Estimated by a model fitted to DFT

estimated HSE06 predicts that the Mn interstitial neighboring Hf-site K in monoclinic HfO2 (P21/c, monoclinic) (remark: shallow levels aren't counted) has a (3-/2-) CTL above the VBM of 4.28 eV. ML-predicted HSE06 gives Sn on Al's site next to Y on Al's site in alpha-Al2O3 (R-3c) (remark: shallow levels aren't counted) a (2-/-) CTL above the VBM of 8.04 eV.